# A fitted model's guesses for possibly hypothetical materials (not calculations)

Zr2NiSi3 (Amm2, no. 38), (113) surface by ML-RPBE -> energy of hydrogen adsorption with the revised Perdew–Burke–Ernzerhof (RPBE) functional -0.5 eV